Estimates, from a fitted model

# ML-estimated refractive index n; ML-estimated band gap E_g [electronvolts]; ML-estimated bulk modulus [GPa]; ML-estimated linear coefficient of thermal expansion [×10⁻⁶ K⁻¹]
Li2H12NiS2O14: 1.5, 5.19, 33.9, 24
GdTlS2O8: 1.7, 5.94, 52, 15
Mn3PbSnO9: 2.6, 1.50, 128, 7.0
R-3m K2Ba(CO3)2: 1.6, 5.98, 37.7, 26
Pna2_1 KYO2: 1.8, 5.87, 84, 14
AsH4BrO4: 1.6, 4.58, 21.5, 26
Ba3Nb2Ni0.03Co0.97O9: 2.2, 2.50, 144, 10
Cs3Bi0.55Sb1.45Br9: 2.2, 2.42, 13.5, 34
P4/mmm HgNCl3F4: 1.7, 3.49, 12.1, 32
LaMn3VCo3O13: 2.6, 1.30, 150, 9
LiScGe2O6: 1.8, 5.49, 99, 7.7
P2 ReAsOF10: 1.5, 3.98, 11.6, 27
Al2Mg0.87Zn0.13O4: 1.7, 7.64, 200, 7.1
GdBeTeBr3: 2.1, 3.20, 24.0, 19
SrMgCuF6: 1.4, 4.62, 67, 13
Na3CrI6: 2.2, 1.45, 14.3, 32
CaZn2B2O6: 1.7, 4.01, 92, 9
Zn2Ca(AsO4)2: 1.7, 4.47, 67, 7.6
SrGeP2: 3.1, 1.62, 53, 11
O2H8PdBr6: 1.9, 2.24, 11.4, 30
NaZn5Sb3O13: 1.9, 3.61, 151, 10
F2: 1.4, 6.13, 4.01, 44
Y3Sc5O12: 2.0, 5.82, 173, 9
Pbcm H2Se0.8S0.2: 1.9, 3.75, 9.3, 27
Al0.06Ga0.94N: 2.3, 3.45, 201, 4.1
NaGeNO: 1.8, 4.03, 83, 10
Mn3Al2(GeO4)3: 1.9, 4.01, 172, 6.3
Zr0.73Y0.27O1.893: 2.1, 5.12, 164, 9
Pnma NaBaCl3(H2S)2: 1.7, 5.28, 17.2, 27
Cs2SnF6 (cesium hexafluorostannate) (Fm-3m): 1.4, 7.87, 17.5, 30
DyTaCu2O6: 2.2, 2.25, 127, 6.8
Li2Mo0.75W0.25O4: 1.7, 4.33, 50.1, 19